Properties predicted by machine learning for real and hypothetical materials:

ML-DFT (r2SCAN) run on cubic Ta2NbW (Fm-3m), (111) surface finished: work function = 3.79 eV
ML-DFT (r2SCAN) run on orthorhombic ScTh2B4 (Immm), (114) surface finished: work function = 2.84 eV
ML-DFT (r2SCAN) run on orthorhombic La3NiSc2 (Pnma), (101) surface finished: work function = 2.81 eV
ML-DFT (r2SCAN) run on monoclinic LaGaFe16Pt4 (C2/m), (001) surface finished: work function = 3.66 eV